Estimates, from a fitted model

For each compound: ML-estimated ε_0; ML-estimated rigidity modulus [GPa]
hexagonal Mg0.52Zn0.48O (P63mc, No. 186): 7.2, 52
Cu1 I2: 7.9, 8.8
Al0.8B0.2N: 9.7, 136
Ba1 O15 Sb4 Sr4: 15.6, 75
Ba0.72Sr0.28TiO3: 513, 80
Rb8TiP4: 10.7, 7.8
CaTa0.001Ti0.9O3.099: 232, 102
F3 Fe1 Tl1: 12.9, 28.4